These calculated values have been blurred a little, so none is exact

monoclinic HfO2, Sn_Hf-V_Hf complex
functional: approximate HSE06
remark: the host may rearrange around Sn_Hf–v_Hf(-2); Sn_Hf–v_Hf(-4) may not be converged; Sn_Hf–v_Hf can rearrange into a lower defect
-2/-4 level relative to the VBM: 2.61 eV

HfZrO4 (Pc), La-on-Hf substitution adjacent to substitutional Ta on the Hf site, an ordered alloy
functional: approximate HSE06
remark: some electrons of La_Hf–Ta_Hf(-3) may be the host's own
ε(-2/-3) − E_V: 5.08 eV

alpha-quartz SiO2 (P3221), substitutional S on the O site as a nearest neighbour of F on the O sublattice
functional: approximate HSE06
remark: F_O–S_O(+1) has rearranged away from the named sites; the host may rearrange around F_O–S_O(+2)
ε(+2/+1) referenced to the valence band edge: 0 eV

bulk hexagonal BN, beryllium substituting for boron next to magnesium replacing a boron atom
functional: approximate HSE06
remark: Be_B–Mg_B(0) has rearranged away from the named sites; Be_B–Mg_B(-1) has rearranged away from the named sites
0/-1 level relative to the VBM: 1.77 eV